{"compound": "takedaite (Ca3B2O6)", "system": "Ge_B", "method": "ML-r2SCAN with HSE06 band edges", "remark": "further charges may be stable", "transition level ε(0/−1) measured from the VBM [eV]": 3.16}
{"compound": "Pd(111)/YTaO4(−111) (M′-fergusonite structure) interface", "method": "ML-r2SCAN+rVV10", "remark": "this method failed a lab check", "ideal work of separation (W_sep) [J m⁻²]": 1.08}
{"compound": "MgO(100) [Fm-3m] deposited on AgGaS2(101) [I-42d]", "method": "ML-r2SCAN+rVV10 with HSE06 band edges", "valence band offset of MgO with respect to AgGaS2 [eV]": -1.38}
{"compound": "YCu5/InP(001)", "method": "ML-r2SCAN with HSE06 band edges", "remark": "this method failed a lab check", "Schottky barrier to the conduction band [eV]": 0.10}
{"compound": "VRbF4", "space_group": "Cmmm", "method": "ML-r2SCAN+U and HSE06", "static dielectric constant ε0": 6.33}
{"compound": "melt-quenched amorphous C61H15Si24 (mass density 2.700 g cm⁻³)", "method": "ML-r2SCAN+rVV10", "remark": "a learned potential made the glass", "formation energy E_f [eV/atom]": 0.37}
{"compound": "CoLa3C4", "space_group": "C2/m", "method": "ML-r2SCAN", "bare plasma frequency ωpl [eV]": 1.95}
{"compound": "Nb4CsBr11", "space_group": "Pmma", "system": "Te_Br", "method": "ML-r2SCAN+rVV10 with HSE06 band edges", "remark": "further charges may be stable", "transition level ε(+1/0) measured from the VBM [eV]": 0.12}
{"compound": "HgNa2GeTe3Se", "space_group": "P1", "method": "ML-r2SCAN+rVV10", "bulk modulus K [GPa]": 20.4}
{"compound": "BaZnF4(010) [Cmc2_1] deposited on BaMg2Bi2(0001) [P-3m1], coincidence cell 2", "method": "ML-r2SCAN+rVV10 with HSE06 band edges", "valence band offset of BaZnF4 with respect to BaMg2Bi2 [eV]": -6.27}
{"compound": "Ni2NaRb3F9", "space_group": "P-3m1", "method": "ML-HSE06", "estimated E_gap [eV]": 0.00}
{"compound": "melt-quenched amorphous Ge10Sb17Se73", "method": "ML-r2SCAN with HSE06's shift", "remark": "a learned potential made the glass; this method failed a lab check", "estimated Tauc gap [eV]": 1.45}